Properties predicted by machine learning for known or invented materials (not calculations).

Ca2ZnGa4Al3 (P-4m2) by ML-r²SCAN => ε″(633 nm) 28.6
Ta4Co3Au2 (I4/mcm) by ML-r²SCAN => ε″(633 nm) 25.0
VNbAu (Cmcm) by ML-r²SCAN => ε″(633 nm) 28.3
Ba3Sr3FeIr (P63/mmc) by ML-r²SCAN+rVV10 => ε″(633 nm) 11.2